1L palladium diselenide/titanium diselenide by ML-r²SCAN+rVV10 -> rigid work of separation 0.28 J m-2
monolayer TiS3 on Cu(111) by ML-r²SCAN+rVV10 -> rigid work of separation 1.35 J m-2
1L antimony telluride/titanium(0001) by ML-r²SCAN+rVV10 -> rigid work of separation 4.03 J m-2
1L tin selenide/gallium(010) by ML-r²SCAN+rVV10 -> rigid work of separation 1.05 J m-2
monolayer TiS3 on ZrTe2 by ML-r²SCAN+rVV10 -> rigid work of separation 0.28 J m-2
1L α-In2Se3 (tetrahedral indium down)/silver(111) by ML-r²SCAN+rVV10 -> rigid work of separation 0.55 J m-2
1L WSi2N4/Td-WTe2 by ML-r²SCAN+rVV10 -> rigid work of separation 0.27 J m-2
1L α-In2Se3 (tetrahedral indium down)/magnesium(10-10) by ML-r²SCAN+rVV10 -> rigid work of separation 1.10 J m-2